ML-r²SCAN with hybrid band edges gives a GaN channel with an a-Ta<sub>0.6</sub>Ho<sub>0.4</sub>O<sub>2.1</sub> dielectric (remark: a learned potential made the glass; this method failed a lab check; 4f levels left out) an electron injection barrier of 1.56 eV.
ML-r²SCAN predicts that PbB<sub>2</sub>S<sub>4</sub> in Cccm has a shear modulus μ of 28.2 GPa.
ML-r²SCAN+rVV10 gives the (10-11) surface of barium zinc selenide BaZnSe<sub>2</sub> in R-3m an E<sub>surf</sub> of 0.35 J/m^2.
ML-HSE06 with spin–orbit coupling predicts that In0.625Al0.1875Ga0.1875As/InP on ZnSe0.75Te0.25(110) (remark: this method failed a lab check) has a VBO (In<sub>0.625</sub>Al<sub>0.1875</sub>Ga<sub>0.1875</sub>As relative to InP) of 0.40 eV.
ML-r²SCAN predicts that Ti3AlC4 in Pm-3m has an orientation-averaged linear expansion coefficient α(300 K) of 7.3 ×10⁻⁶ K⁻¹.
ML-r²SCAN+rVV10 with HSE06 band edges predicts that a cubic BN(110)/cubic Y<sub>2</sub>Ti<sub>2</sub>O<sub>7</sub>(110) heterostructure has a VBO (BN relative to Y<sub>2</sub>Ti<sub>2</sub>O<sub>7</sub>) of 1.34 eV.
ML-r²SCAN predicts that intermetallic Nb<sub>3</sub>W<sub>4</sub>Cr in P4/mmm has a bulk elastic modulus of 252 GPa.
ML-r²SCAN+rVV10 with HSE06 band edges gives P substituting for S in Al<sub>2</sub>Ag<sub>2</sub>Te<sub>3</sub>S in C2 (defect formation energy minimized over growth conditions) (remark: further charges may be stable) a formation energy (E<sub>F</sub> = E<sub>g</sub>/2) of 0.55 eV.
ML-r²SCAN predicts that the (010) surface of cadmium beryllium oxide CdBe<sub>7</sub>O<sub>8</sub> in Cm has an E<sub>surf</sub> of 1.12 J/m^2.
ML-r²SCAN gives Ga<sub>2</sub>Al<sub>2</sub>Ca<sub>3</sub>Sr<sub>3</sub>Se<sub>12</sub> in C2 (remark: without LO-TO splitting) a highest-frequency Γ mode without LO–TO splitting of 389 cm^-1.
ML-r²SCAN+U predicts that the magnesium nickel titanium oxide MgNiTi<sub>2</sub>O<sub>6</sub> in R3 has a formation energy per atom of -2.89 eV/atom.
ML-r²SCAN+rVV10 predicts that amorphous Sb33Ga13P54 (remark: a learned potential made the glass) has a Young modulus of 47.6 GPa.
ML-r²SCAN with HSE06's shift gives melt-quenched amorphous 85.7SiO<sub>2</sub>·5.7P<sub>2</sub>O<sub>5</sub>·5.1Al<sub>2</sub>O<sub>3</sub>·3.4B<sub>2</sub>O<sub>3</sub> (remark: a learned potential made the glass; this method failed a lab check) an estimated E<sub>g</sub> (Tauc) of 7.65 eV.
ML-r²SCAN+rVV10 gives melt-quenched amorphous 55.6WO<sub>3</sub>·33.3SiO<sub>2</sub>·11.1Ga<sub>2</sub>O<sub>3</sub> (remark: a learned potential made the glass) a density of 4.41 g/cm³.
ML-r²SCAN predicts that melt-quenched amorphous 60.5Al<sub>2</sub>O<sub>3</sub>·14.9K<sub>2</sub>O·24.6TeO<sub>2</sub> (remark: a learned potential made the glass) has a total dielectric constant (electronic + ionic) of 8.7.
ML-r²SCAN gives melt-quenched amorphous Si<sub>0.93</sub>Ca<sub>0.07</sub>O<sub>1.526</sub>N<sub>0.269</sub> (remark: a learned potential made the glass) a total dielectric constant (electronic + ionic) of 5.11.
ML-r²SCAN with HSE06 band edges gives the MgB<sub>2</sub>/AlGaN<sub>2</sub>(10-10) interface (remark: this method failed a lab check) a Schottky barrier Φ<sub>n</sub> of 1.98 eV.
ML-r²SCAN+rVV10 predicts that the intermetallic Ba<sub>12</sub>Pt<sub>5</sub>In (111) surface in C2/m has a work function of 2.38 eV.
ML-r²SCAN+rVV10 predicts that the (0001) surface of Na2BaO2 in P-3m1 has an E<sub>surf</sub> of 0.50 J/m^2.
ML-r²SCAN+rVV10 with HSE06 band edges predicts that H at an interstitial site in barium tin phosphide Ba<sub>3</sub>SnP<sub>3</sub> in P2<sub>1</sub>/c (defect formation energy minimized over growth conditions) (remark: further charges may be stable) has a formation energy (E<sub>F</sub> = E<sub>g</sub>/2) of 0.98 eV.
ML-r²SCAN predicts that LaPdGa in Pnma has a room-temperature resistivity of 85 μΩ-cm.
ML-r²SCAN gives the niobium cobalt bismuth oxide Nb<sub>2</sub>CoBi<sub>2</sub>O<sub>9</sub> in P-1 an electronic contribution to the dielectric constant from r2SCAN of 6.06.
an ML model of a dielectric-dependent hybrid with spin–orbit coupling gives a BiY<sub>0.75</sub>Al<sub>0.25</sub>O<sub>3</sub>/NaSbO<sub>3</sub> heterostructure on NdGaO<sub>3</sub>(001) (remark: this method failed a lab check) a VBO (BiAl<sub>0.25</sub>Y<sub>0.75</sub>O<sub>3</sub> relative to NaSbO<sub>3</sub>) of 1.98 eV.
ML-r²SCAN predicts that TiN on Ga2AsSb(001) has a specific interfacial energy of 1.68 J/m^2.
ML-r²SCAN+U predicts that Ce<sub>2</sub>AsON in P3m1 has an electron effective mass m* of 11.4 m_e.
ML-r²SCAN+rVV10 gives CuAu(101) on WSi2(001) (molybdenum disilicide structure) (remark: this method failed a lab check) an ideal work of separation (W<sub>sep</sub>) of 2.83 J/m^2.
ML-r²SCAN predicts that the RuSb/3C-SiC(001) interface has a specific interfacial energy of 1.36 J/m^2.
ML-r²SCAN+rVV10 with HSE06 band edges predicts that the tetragonal WSi<sub>2</sub>(001)/tetragonal Ca<sub>3</sub>BN<sub>3</sub>(110) interface (remark: this method failed a lab check) has a Schottky barrier Φ<sub>n</sub> of 0.20 eV.
ML-r²SCAN gives the (100) surface of barium zirconium palladium oxide Ba<sub>3</sub>Zr<sub>6</sub>Pd<sub>6</sub>O<sub>14</sub> in P4mm a work function of 2.87 eV.
ML-r²SCAN+rVV10 gives TcRb<sub>2</sub>I<sub>5</sub>Br in P2<sub>1</sub> an electron effective mass m* of 3.0 m_e.
ML-r²SCAN+U predicts that the nickel hafnium fluoride NiHfF<sub>6</sub> in I-42d has a formation energy per atom of -3.42 eV/atom.
ML-r²SCAN gives V6CrGa in Pm-3 a shear modulus μ of 89 GPa.